| Formula | Space group | Theory | Reflectivity for light of wavelength 550 nm [%] |
|---|---|---|---|
| orthorhombic Y-Zn-Ga compound Y2ZnGa3 | Fmmm, no. 69 | ML-r2SCAN | 46.4 |